These calculated values have been blurred a little, so none is exact.

When HfO2(111) [Fm-3m] covered by Ti2AlN(0001) [P63/mmc] (remark: this method failed a lab check: a barrier's change between two metals on one substrate) is treated with approximate r2SCAN+rVV10 with HSE06 band edges, the hole injection barrier is about 4.05 eV.
Note on TiC in contact with BeTe(001) (remark: this method failed a lab check: a barrier's change between two contacts on one III–V crystal; this method failed a lab check: a barrier's change between two nitrides or other such compounds on Si or Ge): hole injection barrier with approximate r2SCAN with HSE06 band edges is 1.29 eV.
Method: approximate r2SCAN+rVV10 with HSE06 band edges; property: hole injection barrier; structure: C2/m Nb2Se(100) on Pn-3m SiC2N4(110) (remark: this method failed a lab check: a barrier's change between two metals on one substrate); value: about 2.73 eV.
For Sc3Si5 on Si(001), with segregated Ba (remark: this method failed its lab check), the hole injection barrier at the approximate r2SCAN with HSE06 band edges level of theory is 1.3 eV.
Evaluating the hole injection barrier for Ti2Ga in contact with AlGaAs2(110) (remark: this method failed its lab check) with approximate r2SCAN with HSE06 band edges gives 1.5 eV.
When WN on InAlP2(001) (remark: this method failed its lab check) is treated with approximate r2SCAN with HSE06 band edges, the hole injection barrier is about 1.7 eV.
For I4/mmm ZrAl3(001) on R-3m MgAl2Se4(0001) (remark: this method failed a lab check: a barrier's change between two metals on one substrate), the hole injection barrier at the approximate r2SCAN+rVV10 with HSE06 band edges level of theory is 1.29 eV.
If approximate r2SCAN with HSE06 band edges is used for Zr3Si2 in contact with Si(111), with segregated Ga (remark: this method failed its lab check), the resulting hole injection barrier is about 0.01 eV.
Approximate r2SCAN+rVV10 with HSE06 band edges puts the hole injection barrier for ZrSiO4(100) [I41/amd] covered by Ti2GaN(10-10) [P63/mmc] (remark: this method failed a lab check: a barrier's change between two metals on one substrate) at 5.68 eV.
The predicted hole injection barrier for LaS in contact with c-BN(110) (remark: this method failed its lab check), using approximate r2SCAN with HSE06 band edges, is 4.3 eV.
If approximate r2SCAN+rVV10 with HSE06 band edges is used for ZnSnF6(01-12) [R-3] covered by Al(111) [Fm-3m] (remark: this method failed a lab check: a barrier's change between two metals on one substrate), the resulting hole injection barrier is about 6.37 eV.
The approximate r2SCAN with HSE06 band edges number for the hole injection barrier of ZrC in contact with O-terminated diamond(001) (remark: this method failed its lab check) is 2.50 eV.
Applied to TiCr2 in contact with AlGaAs2(001) (remark: this method failed its lab check), approximate r2SCAN with HSE06 band edges gives the hole injection barrier as about 0.6 eV.
Turning to the amorphous La0.8Ti0.2O1.6/InGaAs2 insulator-semiconductor interface (remark: a learned potential made the glass; this method failed its lab check), the approximate r2SCAN with hybrid band edges valence band offset (VBO, barrier for holes) amounts to 2.17 eV.
